Machine-learning estimates, not calculations

We ran ML-estimated r2SCAN+rVV10 on P42/mmc PtS(001) on Fm-3m LiI(100) and found that its work of separation per unit area is 0.22 J/m2.
When P6/mmm MgB2(0001) on Pm-3m SrHg(110) is calculated with ML-estimated r2SCAN+rVV10, the work of separation per unit area is 2.56 J/m2.
When vanadium nitride (100) deposited on uranium trioxide (100) is calculated with ML-estimated r2SCAN+rVV10 (remark: this method failed a lab check: work of separation), the work of separation per unit area is 0.92 J/m2.
When Pnma Ru4Si3(001) on P6/mmm YSi2(10-10) is calculated with ML-estimated r2SCAN+rVV10, the work of separation per unit area is 3.38 J/m2.
When ditantalum boride (001) deposited on strontium pyrotantalate (010) is calculated with ML-estimated r2SCAN+rVV10 (remark: this method failed a lab check: work of separation), the work of separation per unit area is 1.42 J/m2.
We ran ML-estimated r2SCAN+rVV10 on zinc (0001) deposited on zinc fluoride (110) (remark: this method failed a lab check: work of separation) and found that its work of separation per unit area is 0.58 J/m2.
When zinc telluride (110) deposited on gadolinium aluminate (100) is calculated with ML-estimated r2SCAN+rVV10, the work of separation per unit area is 0.4 J/m2.
When platinum (111) deposited on diplatinum silicide (100) is calculated with ML-estimated r2SCAN+rVV10, the work of separation per unit area is 3.56 J/m2.
We ran ML-estimated r2SCAN+rVV10 on P6/mmm SrAg5(10-10) on P4/nmm BaHBr(001) (remark: this method failed a lab check: work of separation) and found that its work of separation per unit area is 0.46 J/m2.
We ran ML-estimated r2SCAN+rVV10 on BeO2H2 (001) deposited on ruthenium diarsenide (101) and found that its work of separation per unit area is 0.79 J/m2.
We ran ML-estimated r2SCAN+rVV10 on niobium triselenide (001) deposited on Nb3Al2C (110) and found that its work of separation per unit area is 2.2 J/m2.
When the tantalum (110)/orthorhombic perovskite-structured calcium titanate (100) interface is calculated with ML-estimated r2SCAN+rVV10 (remark: this method failed a lab check: a work of adhesion's change between two substrates), the interface separation energy is 2.12 J/m2.
We ran ML-estimated r2SCAN+rVV10 on P63/mmc Zr3Al3C5(0001) on P63/mmc Zr2InN(0001) and found that its work of separation per unit area is 4.2 J/m2.
We ran ML-estimated r2SCAN+rVV10 on aluminum (111) deposited on zirconium diboride (0001) and found that its work of separation per unit area is 3.63 J/m2.
When the lead (111)/V-terminated A15-structured trivanadium silicide (111) interface is calculated with ML-estimated r2SCAN+rVV10 (remark: this method has passed no lab check, and failed one on pairs that react), the interface separation energy is 2.35 J/m2.
We ran ML-estimated r2SCAN+rVV10 on Na2PtO2 (001) deposited on lanthanum tantalate (001) and found that its work of separation per unit area is 1.07 J/m2.